Properties predicted by machine learning for materials that may not exist.

ZnScNb2N5 (Pccm), (010) surface by ML-DFT-r2SCAN -> ionization potential 5.27 eV
hexagonal MgTe (P6_3mc, hexagonal), (10-10) surface by ML-DFT-r2SCAN -> ionization potential 6.14 eV
rhombohedral ScBe4C2N (R-3m, rhombohedral), (01-12) surface by ML-DFT-r2SCAN -> ionization potential 3.57 eV
orthorhombic GeO2 (Pbcn, orthorhombic), (111) surface by ML-DFT-r2SCAN -> ionization potential 8.22 eV